Estimated by a model fitted to DFT

Q: What does estimated hybrid DFT (HSE06) give for the (v_O–Na_i) defect complex in polar orthorhombic hafnium(IV) oxide (Pca2_1)?
A: The binding energy for v_O (q = -2) + Na_i (q = +1) -> (v_O–Na_i) (q = -1) (> 0 is attractive) is 1.45 eV.

Q: What does ML-hybrid DFT (HSE06) give for H on Si's site next to interstitial N in 4H-SiC (P63mc)?
A: The binding energy for neutral defects (> 0 is attractive) is 4.71 eV.

Task: estimate the surrogate hybrid DFT (HSE06) result for the (N_O–Sb_In) defect complex in InGaZnO4 (indium gallium zinc oxide) (P2/m) (ordered alloy structure).
Answer: binding energy for N_O (q = -1) + Sb_In (q = +2) -> (N_O–Sb_In) (q = +1) (> 0 is attractive) 1.2 eV

Task: estimate the estimated hybrid DFT (HSE06) result for Se on Si's site next to interstitial F in diamond cubic Si (Fd-3m).
Answer: binding energy for EF at the CBM (> 0 is attractive) 0.84 eV

Q: What does surrogate hybrid DFT (HSE06) give for the (As_N–Na_i) defect complex in 2H-aluminium nitride?
A: The binding energy for EF at midgap (> 0 is attractive) is 0.22 eV.

Q: What does ML-predicted hybrid DFT (HSE06) give for the (As_Si–I_O) defect complex in α-quartz silicon(IV) oxide?
A: The binding energy for As_Si (q = -1) + I_O (q = 0) + e⁻ -> (As_Si–I_O) (q = -2) (> 0 is attractive) is 1.49 eV.

Q: What does surrogate hybrid DFT (HSE06) give for the (S_O–Sb_Al) defect complex in corundum (aluminum(III) oxide)?
A: The binding energy for S_O (q = 0) + Sb_Al (q = +2) -> (S_O–Sb_Al) (q = +2) (> 0 is attractive) is 0.63 eV.

Q: What does ML-hybrid DFT (HSE06) give for the (W_Ge–Y_Ge) defect complex in alpha-quartz germanium(IV) oxide (P3_121)?
A: The binding energy for W_Ge (q = 0) + Y_Ge (q = -1) -> (W_Ge–Y_Ge) (q = -1) (> 0 is attractive) is 0.44 eV.